Estimated by a model fitted to DFT

crystal; symmetry; case; theory; result
SiC; F-43m; Mn migration by the interstitial mechanism, 3C, charge 0; ML-estimated r2SCAN; migration barrier 2.42 eV
zinc-blende GaAs; F-43m; Al on Ga's site next to Si on Ga's site; ML-HSE06; binding energy (positive if they attract) (Al_Ga(0) + Si_Ga(+1) → Al_Ga–Si_Ga(+1)) -0.02 eV